Approximate values: calculated results with some random noise added.

The predicted valence band offset (AlAs less GaAs) for the AlAs/GaAs(001) heterojunction, using approximate HSE06, is about -0.4 eV.
If approximate r2SCAN is used for the In0.5Al0.5As/In0.5Ga0.5As(001) heterojunction, the resulting valence band offset (In0.5Al0.5As less In0.5Ga0.5As) is about -0.3 eV.
Applied to the In0.5Ga0.5P/GaAs(001) heterojunction, approximate HSE06 gives the valence band offset (In0.5Ga0.5P less GaAs) as about -0.06 eV.
In approximate r2SCAN, the valence band offset (Si0.75Ge0.25 less Si) associated with the Si0.75Ge0.25/Si(001) interface (remark: the alloy is an ordered stand-in) is about 0.2 eV.
Result for the interface of In0.5Al0.5As on In0.5Ga0.5As(001), approximate r2SCAN level, valence band offset (In0.5Al0.5As less In0.5Ga0.5As): -0.31 eV.
Entry for the Si0.5Ge0.5/Ge(001) interface (remark: the alloy is an ordered stand-in): approximate HSE06 valence band offset (Si0.5Ge0.5 less Ge) = -0.15 eV.
For the Al0.25Ga0.75N/GaN(0001) heterojunction, the approximate HSE06 valence band offset (Al0.25Ga0.75N less GaN) is -0.1 eV.
When the AlAs/GaAs(001) heterojunction is treated with approximate r2SCAN, the valence band offset (AlAs less GaAs) is about -0.29 eV.
We report the approximate r2SCAN valence band offset (Al0.25Ga0.75As less GaAs) for the Al0.25Ga0.75As/GaAs(001) heterojunction as about -0.08 eV.
For the Si0.5Ge0.5/Si(111) interface (remark: the alloy is an ordered stand-in), the approximate r2SCAN valence band offset (Si0.5Ge0.5 less Si) is about 0.4 eV.
The valence band offset (Al0.25Ga0.75As less GaAs) obtained with approximate r2SCAN for the Al0.25Ga0.75As/GaAs(001) heterojunction is about -0.2 eV.
Checked the approximate r2SCAN valence band offset (GaAs less Ge) for the interface of GaAs on Ge(110) and got about -0.48 eV.
System: the Si0.5Ge0.5/Si(111) interface (remark: the alloy is an ordered stand-in); functional: approximate r2SCAN; valence band offset (Si0.5Ge0.5 less Si): about 0.53 eV.
Checked the approximate HSE06 valence band offset (GaAs less Ge) for the GaAs/Ge(110) interface and got -0.75 eV.
With approximate HSE06, the valence band offset (In0.25Ga0.75N less GaN) for the In0.25Ga0.75N/GaN(0001) heterojunction is 0.2 eV.
In approximate r2SCAN, the valence band offset (Ge less Si) associated with the interface between Ge and the Si(001) substrate is 0.85 eV.
Within approximate r2SCAN, the valence band offset (In0.5Al0.5P less In0.5Ga0.5P) for the In0.5Al0.5P/In0.5Ga0.5P(001) heterojunction comes to -0.23 eV.
Method: approximate HSE06; property: valence band offset (In0.5Ga0.5As less InP); structure: the In0.5Ga0.5As/InP(001) heterojunction; value: about 0.3 eV.
